Predictions of a model fitted to DFT for known or invented materials (not first-principles results):

formula & functional & remark & ΔVt [V] \\
\hline
a-SiO2/a-HfO2 (oxide layer: 75% Ra + 25% U) & ML-r2SCAN meta-GGA & a learned potential made the glass; this method failed a lab check; the HfO2 is largely crystalline & -0.772 \\
amorphous SiO2/HfO2 with an oxide layer of 75% V and 25% Sc & ML-r2SCAN meta-GGA & a learned potential made the glass; this method failed a lab check; the HfO2 is largely crystalline & -0.181 \\
amorphous SiO2/HfO2 gate stack with 10.9×10¹⁴ cations/cm² in its 50% B–50% V oxide dipole layer & ML-r2SCAN meta-GGA & a learned potential made the glass; this method failed a lab check; the HfO2 is largely crystalline & -0.195 \\
amorphous SiO2/HfO2 with an oxide layer of 50% Sc and 50% Y & ML-r2SCAN meta-GGA & a learned potential made the glass; this method failed a lab check; the HfO2 is largely crystalline & -0.261 \\
a-SiO2/a-HfO2 (oxide layer: 75% Nb + 25% Ac) & ML-r2SCAN meta-GGA & a learned potential made the glass; this method failed a lab check; the HfO2 is largely crystalline & -0.288 \\
a-SiO2/a-HfO2 (oxide layer: 75% Ge + 25% Ce) & ML-r2SCAN meta-GGA & a learned potential made the glass; this method failed a lab check; the HfO2 is largely crystalline & -0.296 \\
a-SiO2/a-HfO2 (oxide layer: 50% Li + 50% Sr) & ML-r2SCAN meta-GGA & a learned potential made the glass; this method failed a lab check; the HfO2 is largely crystalline & -1.048 \\
a-SiO2/a-HfO2 (oxide layer: 50% Be + 50% Mg) & ML-r2SCAN meta-GGA & a learned potential made the glass; this method failed a lab check; the HfO2 is largely crystalline & -0.148 \\
amorphous SiO2/HfO2 gate stack with 10.9×10¹⁴ cations/cm² in its 50% Ag–50% Sr oxide dipole layer & ML-r2SCAN meta-GGA & a learned potential made the glass; this method failed a lab check; the HfO2 is largely crystalline & -1.169 \\
a-SiO2/a-HfO2 (oxide layer: 75% B + 25% Yb) & ML-r2SCAN meta-GGA & a learned potential made the glass; this method failed a lab check; the HfO2 is largely crystalline & -0.160 \\
a-SiO2/a-HfO2 (oxide layer: 75% Ti + 25% Tl) & ML-r2SCAN meta-GGA & a learned potential made the glass; this method failed a lab check; the HfO2 is largely crystalline & -0.349 \\
a-SiO2/a-HfO2 (oxide layer: 75% La + 25% Ca) & ML-r2SCAN meta-GGA & a learned potential made the glass; this method failed a lab check; the HfO2 is largely crystalline & -0.736 \\
a-SiO2/a-HfO2 (oxide layer: 75% Gd + 25% V) & ML-r2SCAN meta-GGA & a learned potential made the glass; this method failed a lab check; the HfO2 is largely crystalline & -0.342 \\
a-SiO2/a-HfO2 (oxide layer: 50% In + 50% Nb) & ML-r2SCAN meta-GGA & a learned potential made the glass; this method failed a lab check; the HfO2 is largely crystalline & -0.139 \\
amorphous SiO2/HfO2 with an oxide layer of 50% Sn and 50% Zr & ML-r2SCAN meta-GGA & a learned potential made the glass; this method failed a lab check; the HfO2 is largely crystalline & -0.101 \\
a-SiO2/a-HfO2 (oxide layer: 75% Al + 25% Ga) & ML-r2SCAN meta-GGA & a learned potential made the glass; this method failed a lab check; the HfO2 is largely crystalline & 0.195 \\